Learned estimates of DFT results for possibly hypothetical materials (not first-principles results):

We ran ML-r2SCAN+rVV10 on the (001) SrAlCOCl₄ surface (P1̄) and found that its ionization energy is 7.51 eV.
When the (100) facet of magnesium beryllium telluride Mg₂Be₃Te₅ (P1) is calculated with ML-r2SCAN, the ionization energy is 5.81 eV.
When the (11-23) surface of Ca2SeS (R-3m) is calculated with ML-r2SCAN+rVV10, the ionization energy is 5.01 eV.
We ran ML-r2SCAN on the (112) facet of strontium copper oxide SrCuO₂ (P4/mmm) and found that its ionization energy is 4.41 eV.
When the (011) surface of LiTcO4 (P21/c) is calculated with ML-r2SCAN, the ionization energy is 8.62 eV.
We ran ML-r2SCAN on the (110) facet of scandium zirconium tantalum oxide ScZrTaO₆ (P4₂nm) and found that its ionization energy is 7.55 eV.
We ran ML-r2SCAN+U on the (011̄2) facet of barium nickel oxide BaNi₃O₄ (P3̄m1) and found that its ionization energy is 3.61 eV.
When the (100) surface of Lu2W4O15 (P21/c) is calculated with ML-r2SCAN, the ionization energy is 8.66 eV.
When the (101̄) tungsten trioxide surface (P2₁/m) is calculated with ML-r2SCAN+rVV10, the ionization energy is 8.71 eV.
When the (10-14) surface of CaFeSbO5 (R-3m) is calculated with ML-r2SCAN+U, the ionization energy is 5.91 eV.
When the (201̄) Tl₃InGa₂S₂Se₄ surface (C2/m) is calculated with ML-r2SCAN, the ionization energy is 4.98 eV.
When the (101) surface of Rb3Si9B4P13 (Pma2) is calculated with ML-r2SCAN, the ionization energy is 3.91 eV.